Machine-learning estimates for possibly hypothetical materials (not first-principles results).

We ran ML-r2SCAN+rVV10 with HSE06 band edges on the antifluorite sodium oxide (111)/tetragonal calcium peroxide (110) interface and found that its Ev(film) - Ev(substrate) is 0.68 eV.

We ran ML-HSE06 + SOC on the AlGaSb (Al content 31.25%)/InAlP (In content 75%) heterojunction (substrate: In0.875Al0.125As(001)) (remark: this method failed a lab check) and found that its Ev(first layer) - Ev(second layer) is 0.90 eV.

When ScPt3Si2 (space group No. 191) is calculated with ML-r2SCAN meta-GGA, the shear modulus G is 75 GPa.

When Sc3Ir4P4 (space group No. 71) is calculated with ML-r2SCAN, from the Fermi surface, the ⟨ωp⟩ is 2.90 eV.

We ran ML-r2SCAN+rVV10 with HSE06 band edges on P42/mnm CoF2(100) on F-43m InP(110) and found that its Ev(film) - Ev(substrate) is -1.82 eV.

When Fe4Co4H (space group I4/mmm) is calculated with ML-r2SCAN meta-GGA, the E_f is -0.01 eV atom⁻¹.

When the (1 0 3) facet of Pt7CuGe2 (space group No. 139) is calculated with ML-r2SCAN meta-GGA, the vacuum work function is 5.09 eV.

We ran ML-r2SCAN meta-GGA on TlTi6O4N4 (space group Pmmn) and found that its bulk modulus B is 99 GPa.

When Se vacancy in BaCaSe2 (space group P4/nmm) is calculated with ML-DD-RSH-CAM (remark: further charges may be stable), the (+/0) thermodynamic transition level above the valence band edge is 2.98 eV.

We ran ML-r2SCAN with HSE06 band edges on the point defect Na_As in NaCdAs (space group No. 129) (remark: further charges may be stable) and found that its (0/-) thermodynamic transition level above the valence band edge is 0.54 eV.

We ran ML-r2SCAN meta-GGA on the (221) surface of TiMn3C4 (space group Cmmm) and found that its γ_surf is 1.52 J/m².

When non-crystalline B–P–S (4 at.% B, 76 at.% P and 20 at.% S) is calculated with ML-r2SCAN+rVV10 (remark: a learned potential made the glass), the per-atom formation energy is -0.03 eV atom⁻¹.

When Rb2Pd2PtSe4 (space group Fmmm) is calculated with ML-r2SCAN+rVV10, the effective hole mass is 1.36 m₀.

We ran an ML model of the study of a defect (r2SCAN, against HSE06's band edges, with one trapped carrier's self-interaction removed) on F on O's site in Ca2MgO3 (space group P-3m1) (remark: further charges may be stable) and found that its formation energy of the defect with the Fermi level at mid-gap, under growth conditions that favour it is -0.80 eV.

When the Ta0.8Sn0.2O2.4/indium arsenide insulator-semiconductor interface is calculated with ML-r2SCAN with hybrid band edges (remark: a learned potential made the glass; this method failed a lab check), the Ec(insulator) - Ec(semiconductor) is 2.51 eV.

When the (103) surface of AsCl5 (space group P4/nmm) (from the bulk band edges) is calculated with ML-r2SCAN+rVV10, the VBM depth below vacuum is 7.28 eV.